Surrogate-model predictions

compound & method & remark & work of separation [J/m²] \\
\hline
Ta5N6(0001)/Cs(100) junction & ML-r²SCAN+rVV10 & - & 0.8 \\
Sr2TiO4(001)/tetragonal GeO2(100) junction & ML-r²SCAN+rVV10 & - & 0.6 \\
Ca4Bi2O(001)/InSe(0001) [P-6m2] junction & ML-r²SCAN+rVV10 & - & 0.4 \\
BaNbO3(111)/NiAs(10-10) junction & ML-r²SCAN+rVV10 & - & 2.5 \\
Pd2B(010)/InS(010) junction & ML-r²SCAN+rVV10 & this method failed a lab check: work of separation & 1.7 \\
I4/m Ti5Se4(100) on Pnma LaYO3(100) & ML-r²SCAN+rVV10 & this method failed a lab check: work of separation & 0.8 \\
Cs(110)/ZrTe(11-20) junction & ML-r²SCAN+rVV10 & - & 0.6 \\
CaCl2(110)/AuI(001) junction & ML-r²SCAN+rVV10 & - & 0.2 \\
R3c LiNbO3(11-20) on R-3 MgPdF6(11-20) & ML-r²SCAN+rVV10 & - & 0.7 \\
fcc Co(111)/AlTaO4(010) junction & ML-r²SCAN+rVV10 & this method failed a lab check: work of separation & 1.4 \\
Pd16S7(110)/SrBi2O4(100) junction & ML-r²SCAN+rVV10 & this method failed a lab check: work of separation & 0.9 \\
TiRe(110)/HfRu(100) junction & ML-r²SCAN+rVV10 & - & 5.4 \\
TiB(001)/ZrB2(10-11) junction & ML-r²SCAN+rVV10 & - & 3.8 \\
P41212 Ti5Si4(001) on I4/mmm MoSi2(001) & ML-r²SCAN+rVV10 & - & 3.6 \\
R-3 NiTiO3(0001) on F-43m ScNiBi(110) & ML-r²SCAN+rVV10 & - & 1.7 \\
Ti2GaC(0001)/Pt2Te3(0001) junction & ML-r²SCAN+rVV10 & - & 2.6 \\
PtSn(10-11)/CaHBr(001) junction & ML-r²SCAN+rVV10 & this method failed a lab check: work of separation & 0.4 \\
Fm-3m TiN(100) on I41/amd Sn(110) & ML-r²SCAN+rVV10 & - & 1 \\
Fm-3m ScSb(100) on Fm-3m Al(110) & ML-r²SCAN+rVV10 & - & 1.1 \\
YNiSb(110)/AlP(110) junction & ML-r²SCAN+rVV10 & - & 1.5 \\
Mo2N(101)/TiTc(100) junction & ML-r²SCAN+rVV10 & - & 6.2 \\
Cu3Sn(100)/NbB2(0001) junction & ML-r²SCAN+rVV10 & - & 3.7 \\
AgBr(100)/BaB2Se6(001) junction & ML-r²SCAN+rVV10 & - & 0.3 \\
F-43m CuI(100) on Pbam PbZrO3(001) & ML-r²SCAN+rVV10 & - & 0.7 \\